Surrogate-model predictions for possibly hypothetical materials (not first-principles results)

[ML-r²SCAN] Y4RuIr3Ge4 (P-4m2), (001) surface: energy of adsorption of CO (r²SCAN meta-GGA) = -1.6 eV
[ML-RPBE] Ru₅InSi₄ (P4/mmm), (101) surface: OH adsorption energy (RPBE) = -0.2 eV
[an ML model of the study of adsorption in HSE06 (starting from r²SCAN's structures)] Hf₇Th₇Zr₂₁WN (Amm2), (011) surface: energy of hydrogen adsorption with the Heyd–Scuseria–Ernzerhof (HSE06) functional = -1.2 eV
[ML-RPBE] Zr₅CdSn₃ (P6₃/mcm), (101̄0) surface: CO adsorption energy (RPBE) = -2.2 eV
[ML-r²SCAN] CaY₄Pd₅ (P4/mmm), (112) surface: H adsorption energy (r2SCAN) = -0.7 eV
[ML-RPBE] Mo₃GaB₅ (P3₂21), (0001) surface: E_ad of O using RPBE = -0.1 eV
[ML-RPBE] Ir₅Si (P3̄m1), (011̄2) surface: E_ad of H using RPBE = -0.5 eV
[an ML model of the study of adsorption in HSE06+D4 (starting from r²SCAN's structures)] ZrVAl (I4/mmm), (114) surface: HSE06-D4 E_ad of F = -2.7 eV
[ML-BEEF-vdW, on RPBE's structures] Sr2CaAlGe2 (Ibam), (010) surface: H adsorption energy (BEEF-vdW) = -0.3 eV
[ML-RPBE] LaZnGe2 (Cmcm), (131) surface: E_ad of H using RPBE = 0.1 eV
[an ML model of the study of adsorption in HSE06 (starting from r²SCAN's structures)] Tm₂Ni₁₂P₇ (P6̄), (213̄1) surface: energy of hydrogen adsorption with the Heyd–Scuseria–Ernzerhof (HSE06) functional = -0.8 eV
[ML-r²SCAN] Bi₂AuO₅ (Cm), (001) surface: H adsorption energy (r2SCAN) = -1.6 eV
[an ML model of the study of adsorption in HSE06+D4 (starting from r²SCAN's structures)] Al₂BC (Cmcm), (010) surface: E_ads of H₂O (HSE06+D4) = -0.9 eV
[ML-r²SCAN] ordered ScMg₀.₇₅Zn₀.₂₅ (P4/mmm), (101) surface: H adsorption energy (r2SCAN) = -1.1 eV
[ML-r²SCAN] HoV₃O₉ (P2₁/m), (100) surface: H adsorption energy (r2SCAN) = -0.9 eV
[an ML model of the study of adsorption in HSE06+D4 (starting from r²SCAN's structures)] CoRu₄Al (P4/mmm), (111) surface: HSE06-D4 E_ad of O = -0.7 eV